# Neural-network predictions

ML-RPBE predicts that the (100) surface plane of Cd2 O4 Sn1 [#62] has a Cl adsorption energy (RPBE) of 0.8 eV.

ML-RPBE predicts that the (100) surface plane of Ga1 Ge2 Ru3 [#65] has a H adsorption energy (RPBE) of -0.2 eV.